RhPdZnSn [I-4m2], (100) slab
functional: ML-PBEsol
surface energy: 1.24 J/m²

Zr2TiMn12Al12Ga12 [Pmmm], (110) slab
functional: ML-r2SCAN
surface energy: 1.48 J/m²

Ti4NbS8 [R-3m], (11-23) surface
functional: ML-LDA
surface energy: 0.73 J/m²

AuCuGa2O4 [I-4], (310) surface
functional: ML-r2SCAN+rVV10
surface energy: 0.99 J/m²

RbTiVS4 [Cm], (010) slab
functional: ML-r2SCAN
surface energy: 0.40 J/m²

Al2Fe2Ni2Sn2WO14 [I4/mmm], (101) slab
functional: ML-r2SCAN
surface energy: 1.13 J/m²

Ga3Os3Si2W [P-62m], (10-10) slab
functional: ML-r2SCAN
surface energy: 1.84 J/m²

Li4Cd2Sn2SeS7 [P1], (011) slab
functional: ML-r2SCAN+rVV10
surface energy: 0.52 J/m²

Li4InS2 [I4/mmm], (112) slab
functional: ML-r2SCAN+rVV10
surface energy: 0.45 J/m²

V17In12 [Cmmm], (311) slab
functional: ML-r2SCAN
surface energy: 1.46 J/m²

Sr7Nb6Al2Bi2O28 [Fdd2], (100) slab
functional: ML-r2SCAN
surface energy: 1.08 J/m²

In2SbP [P41212], (302) surface
functional: ML-r2SCAN+rVV10
surface energy: 0.56 J/m²

AlOF [Pnma], (013) surface
functional: ML-r2SCAN
surface energy: 1.09 J/m²

Fr2CeSe3 [P21/m], (001) slab
functional: ML-r2SCAN+rVV10
surface energy: 0.28 J/m²

NiCo2O4 [C2/m], (110) slab
functional: ML-r2SCAN+U
surface energy: 1.74 J/m²

InHBi2 [P4/mmm], (101) slab
functional: ML-r2SCAN
surface energy: 0.21 J/m²

HfO2 [Pbcn], (111) slab
functional: ML-r2SCAN
surface energy: 1.50 J/m²

CaMnNi4Zn2 [R-3m], (0001) slab
functional: ML-r2SCAN
surface energy: 1.14 J/m²

ScMgAu6 [C2/m], (11-1) slab
functional: ML-r2SCAN
surface energy: 1.08 J/m²

Mn3Cr3Sn3H2 [Pmmn], (001) slab
functional: ML-r2SCAN
surface energy: 0.86 J/m²

UNi2 [P63/mmc], (10-12) slab
functional: ML-r2SCAN
surface energy: 1.83 J/m²

Cs2La [P63/mmc], (0001) slab
functional: ML-r2SCAN+rVV10
surface energy: 0.16 J/m²

YVO4 [P4/nbm], (111) slab
functional: ML-r2SCAN+rVV10
surface energy: 1.12 J/m²

SrY2Po3 [I4/mmm], (310) slab
functional: ML-r2SCAN+rVV10
surface energy: 0.46 J/m²